Estimated by a model fitted to DFT

Task: estimate the ML-predicted r2SCAN+rVV10 result for Pm-3m NbO(100) on Pm-3m PrCd(100).
Answer: interface separation energy 2.57 J m⁻²

Task: estimate the ML-predicted r2SCAN+rVV10 result for the Pm-3m ScPd3(111)/Pm-3m PaIr3(111) interface.
Answer: interface separation energy 4.53 J m⁻²